These calculated values have been blurred a little, so none is exact

The 1NN complex of a single La atom replacing Zr with La occupying one Hf site in HfZrO4 (Pc) (an ordered alloy) was studied in approximate HSE06, where its neutral binding energy equals 0.83 eV.
Within approximate HSE06, Hf on Al's site next to Hf on Al's site in θ-Al2O3 (C2/m) (remark: the host may rearrange around Hf_Al–Hf_Al(-2)) is found to have a binding energy (positive if they attract) (Fermi level at the conduction band's bottom) of 0.69 eV.